Estimates, from a fitted model

Columns: ML-estimated formation enthalpy [eV/atom]; ML-estimated Debye temperature Θ_D [kelvin]
Ge0.91Ga0.09 0.00 325
TlAs 0.00 171
ZnN 0.10 447
K3CoSb3S8 -0.74 194
Te0.98Se0.02 -0.02 152
C2H10K3N7 -0.31 343
I2O7 -0.14 275
ErSeBr -2.1 172
KBaHoIrF10 -3.2 247
KRbF2 [C2/c] -2.9 270
Si3Rh [P4_2/mnm] -0.18 445
CeOs2 [P6_3/mmc] -0.26 193
Cs2MnCrSe5 -0.9 141
P7Pd20 -0.52 236
Bi0.78As0.22 0.01 134
Bi5ClS7 -0.41 188
BaTi6 0.05 279
AgH2Cl3 -0.69 161
InRu -0.06 320
RhBa2F7 -3.3 264
Ca3WS0.05O5.95 [P2_1/c] -3.0 464
Na2Si2ReBr14 -1.0 122
Li8SiTe6 -0.9 195
BaY2O4 -3.7 427
CuIO4 -0.47 291
Mn0.46Ca0.54O -2.7 562
Rb3W2 0.38 95.9
Li15Ga3HgO13 -2.1 527
Ce6N -0.48 168
Nd2Hf2Se7 -1.8 227
NaYTe2 -1.5 206
GeSb -0.02 218